Approximate values from a learned model (not simulated directly):

Within ML-r2SCAN+rVV10, amorphous La40Te42Sb18 (remark: a learned potential made the glass) is found to have a formation energy of -1.21 eV atom⁻¹.

Within ML-r2SCAN+rVV10, amorphous Zn58Se42 oxide (remark: a learned potential made the glass) is found to have a formation energy of -1.43 eV atom⁻¹.

Within ML-r2SCAN+rVV10, glassy Te/Sr-doped SiO2 (9 cation % Te and 8 cation % Sr) (remark: a learned potential made the glass) is found to have a formation energy of -2.84 eV atom⁻¹.

Within ML-r2SCAN+rVV10, glassy nickel-zirconium-boron-oxygen (22 at.% Ni, 20 at.% Zr, 51 at.% B and 7 at.% O, mass density 2.915 g cm⁻³) (remark: a learned potential made the glass) is found to have a formation energy of -0.37 eV atom⁻¹.

glassy bismuth-arsenic-tellurium-selenium (28 at.% Bi, 18 at.% As, 31 at.% Te and 23 at.% Se) was studied in ML-r2SCAN+rVV10 (remark: a learned potential made the glass), where its formation energy equals -0.10 eV atom⁻¹.

Within ML-DFT-r2SCAN, amorphous Fe52Si21P27 (remark: a learned potential made the glass) is found to have a formation energy of -0.10 eV atom⁻¹.

glassy Hf22Lu6.5Zr5.9O65.6 was studied in ML-r2SCAN+rVV10 (remark: a learned potential made the glass), where its formation energy equals -3.75 eV atom⁻¹.

amorphous Sn36In36Zn28 oxide was studied in ML-r2SCAN+rVV10 (remark: a learned potential made the glass), where its formation energy equals -1.72 eV atom⁻¹.